Values estimated by a neural network (not simulated directly)

a-Ti0.65Y0.3Al0.05O1.825
functional: ML-r²SCAN
remark: a learned potential made the glass
static dielectric constant: 25.2

tetragonal CsZnSb (space group I4/mmm)
functional: ML-r2SCAN+rVV10
mean electron effective mass: 0.37 m_e

La0.5Y0.5ScO3/Na0.5Ag0.5TaO3 on PbZr0.25Ti0.75O3(001)
functional: an ML model of a dielectric-dependent hybrid + SOC
remark: this method failed a lab check
hole barrier from the first layer into the second: -0.43 eV

monoclinic Pb4Te2SeS (space group P2/m)
functional: ML-HSE06
electronic permittivity: 18.2

TaB (111)/Ti (0001) interface
functional: ML-r2SCAN+rVV10
remark: this method failed a lab check
work of separation: 5.03 J/m²

AlSb–Al0.1875Ga0.8125As0.625P0.375 heterointerface grown on GaAs(001)
functional: ML-HSE06 + SOC
remark: this method failed a lab check
hole barrier from the first layer into the second: 0.91 eV

triclinic C14H12N4 (space group P-1)
functional: ML-r2SCAN+rVV10
estimated band gap: 2.71 eV

orthorhombic SrCdO2 (space group Pna21)
functional: ML-GW (G0W0 from r2SCAN)
estimated band gap: 3.01 eV

triclinic SrCaWO5 (001) surface (space group P-1), from the bulk band edges
functional: ML-r²SCAN
ionization energy: 5.48 eV

a-As7Ge12S66Se15
functional: ML-r2SCAN+D3
remark: a learned potential made the glass
formation energy: -0.06 eV/atom

monoclinic NaPb3Cl7 (space group C2/m)
functional: ML-r2SCAN+rVV10
mean electron effective mass: 0.77 m_e

a-Si0.66K0.23P0.06B0.05O1.66
functional: ML-r²SCAN
remark: a learned potential made the glass
static dielectric constant: 5.08

monoclinic Na8Fe2O7 (space group P21/c)
functional: ML-r2SCAN+U
hole mass: 22.3 m_e

trigonal MgZn7Se8 (space group P3m1), interstitial selenium, in the growth that favours it most
functional: ML-r2SCAN with HSE06 band edges
remark: further charges may be stable
formation energy with Fermi level in mid gap: 2.03 eV

O in Al at 500 K
functional: ML-r²SCAN
free energy of segregation to grain boundaries: -0.34 eV

amorphous Si81P11B4Lu4 oxynitride with 22% N
functional: ML-r2SCAN with HSE06's shift
remark: a learned potential made the glass; this method failed a lab check
estimated Tauc gap: 5.64 eV